Task: estimate the ML-r2SCAN+rVV10 result for K(NH3)2NH2 (space group C222_1).
Answer: m_h 5.8 m₀

Task: estimate the ML-r2SCAN+rVV10 result for Pa(H2AsO4)(AsO4)·2H2O (space group P21).
Answer: m_h 9.1 m₀

Q: What does ML-r²SCAN give for Mg4Zn7O11 (space group P2_1/c)?
A: The m_h is 2.13 m₀.

Q: What does ML-r2SCAN+rVV10 give for Rb2TcBr2I4 (space group P1)?
A: The m_h is 1.56 m₀.

Q: What does ML-r²SCAN give for CuHg3Bi2Sb2O12 (space group R3)?
A: The m_h is 6.1 m₀.

Q: What does ML-r²SCAN give for PbPt2Al4O11 (space group P6_3mc)?
A: The m_h is 3.03 m₀.

Q: What does ML-r²SCAN give for NaGeRhS2O2 (space group P-3m1)?
A: The m_h is 2.14 m₀.

Q: What does ML-r²SCAN give for K4SnAs2F14 (space group P-1)?
A: The m_h is 19.7 m₀.